{"compound": "HgZnI2", "space_group": "R3m, rhombohedral", "method": "ML-r2SCAN shifted to the HSE06 gap + SOC", "birefringence at long wavelengths": 0.041}
{"compound": "InBaNaSi2O7", "space_group": "P2_1/m, monoclinic", "method": "ML-r2SCAN shifted to the HSE06 gap", "birefringence at long wavelengths": 0.0155}